Estimates, from a fitted model

Columns: ML-estimated band gap [eV]; ML-estimated shear modulus [GPa]; ML-estimated volume per atom [Å³ per atom]
Ba2GaInS5: 3.06 23.1 26.3
Li0.5Mg0.25Ga0.5Si1.75N3: 5.42 113 10.38
Ga2SSe2 (space group Cc): 2.50 22.9 23.8
Ca4.9Sr0.1B3O9F: 6.50 36.7 12.61
K2Sr0.33Ba0.67Ta2O7: 3.76 61 14.73
Zn0.03Cd0.97Se: 1.75 15.9 27.9
CNi0.75S1.25: 1.18 30.0 15.23
Sr2PrNbO6: 3.81 61 14.69